Estimates, from a fitted model

Each compound, then its ML-estimated a-axis length [Å]
Fm-3m Zr2Ir21B6 10.77
HgAgCl₆ (R-3, No. 148) 7.63
SmSb₃Cu (I4mm, No. 107) 4.716
Ni₄La (I-4m2, No. 119) 4.740
BaNi₂Sn₀.₄In₀.₆ (Fm-3m, No. 225) 6.55
NiLu₃ (P6₃/mmc, No. 194) 7.56
GdIO (P4/nmm, No. 129) 3.999
Ni₀.₂₃Pt₀.₇₇ (Fm-3m, No. 225) 4.393
Sb₆Pd (R-3m, No. 166) 5.609
Pd₁.₇₇Mn₀.₂₃Si (P-62m, No. 189) 7.62
Ni₂CeH₇ (P4₁2₁2, No. 92) 4.565
Fd-3m Au0.92Zn0.08 8.00
Ni₄In₂Sr (I4/mcm, No. 140) 8.21
I-43d Ca1.7Sm2.3Bi3 8.89
ZnBi₄CuO₈ (Fd-3m, No. 227) 9.67
Eu₀.₉₁Sr₀.₀₉O (Fm-3m, No. 225) 6.097